tetragonal Al2NiIrN (space group #123); ML-r²SCAN; rms Fermi velocity ⟨v_F²⟩^(1/2): 5.4 ×10⁵ m/s
hexagonal La5Pm4Fe7B2 (space group #191); ML-r²SCAN; rms Fermi velocity ⟨v_F²⟩^(1/2): 1.7 ×10⁵ m/s
Zr5In (space group P-62m); ML-r²SCAN; rms Fermi velocity ⟨v_F²⟩^(1/2): 2.9 ×10⁵ m/s
Ca3ScY2P6 (space group C2/m); ML-r²SCAN; rms Fermi velocity ⟨v_F²⟩^(1/2): 3.7 ×10⁵ m/s